Ba4TiO6 (P4/mmm) by ML-r²SCAN => bulk modulus 89 GPa
In0.0625Al0.4375Ga0.5N/Ga0.125Al0.875N heterostructure grown on GaN(0001) by ML-HSE06 + SOC (remark: this method failed a lab check) => hole barrier from the first layer into the second 0.24 eV
Ga0.3125In0.6875As/AlSb0.5As0.5 heterostructure grown on GaAs(001) by ML-HSE06 + SOC (remark: this method failed a lab check) => electron barrier from the first layer into the second 0.58 eV
Mg2 S2 Se1 Zn1 (Cmc2_1), Mg-site vacancy by ML-HSE06 (remark: further charges may be stable) => transition level above valence band (0/-1) 1.41 eV
CeOS (P4/nmm) by ML-r²SCAN => hole mass 0.65 m_e
Ga8 Rh17 Ta7 (P2_1/c) by ML-r²SCAN => bulk modulus 237 GPa
NiAl(110) on Al2O3(100) (β-gallia structure) by ML-r2SCAN+rVV10 with HSE06 band edges => electron barrier 2.78 eV
Zr3RhN4 (C2/m) by ML-r²SCAN => bulk modulus 243 GPa
Ag3 Li2 (I4/mmm) by ML-r²SCAN => predicted band gap 0.00 eV
Ag2 Au4 Cr3 Pd6 V1 (P1) by ML-LDA => shear modulus 58 GPa
Ga5SbP4 (Pmm2) by ML-r2SCAN+rVV10 => predicted band gap 0.53 eV
C8H8B2S (P-1) by ML-r2SCAN+rVV10 => hole mass 4.9 m_e
amorphous Hf49Al42Nb9 oxide by ML-r2SCAN+rVV10 (remark: a learned potential made the glass) => formation energy -3.45 eV/atom
As3 Rh4 Se1(201) surface (Cmmm) by ML-r²SCAN => work function 4.87 eV
As2 O7 Sr1 Tl2 (C2) by ML-r²SCAN => bulk modulus 36.9 GPa
Be3 Cu4 Fe3 P2 (Cccm) by ML-PBEsol => shear modulus 81 GPa
NbAs (103) [I4_1md]/CuInSe2 (101) [I-42d] stack by ML-r2SCAN+rVV10 (remark: this method failed a lab check) => work of separation 0.84 J/m²
Pt2ScInTe5 (Amm2) by ML-r2SCAN+rVV10, from the Fermi surface => mean plasma frequency 2.16 eV
Ca1 In1 O5 Sb1 (C2/c) by ML-HSE06 => electronic permittivity 3.41
Ga0.64Si0.36O1.68 glass by ML-r2SCAN+rVV10 (remark: a learned potential made the glass) => density 3.89 g/cm³
Cs2Ni3S4 (Fmmm), Ni vacancy, in the growth that favours it most by ML-r2SCAN with HSE06 band edges (remark: further charges may be stable) => formation energy with Fermi level in mid gap 1.25 eV
1L SnO in contact with ZrSiSe by ML-r2SCAN+rVV10 with HSE06 band edges (remark: this method failed a lab check) => electron barrier 2.33 eV
a-Ho0.8Mg0.2O1.4/Si by ML-r2SCAN with hybrid band edges (remark: a learned potential made the glass; this method failed a lab check; 4f levels left out) => electron barrier 1.58 eV
1L WSe2 in contact with ZrSiS by ML-r2SCAN+rVV10 => unrelaxed work of separation 0.31 J/m²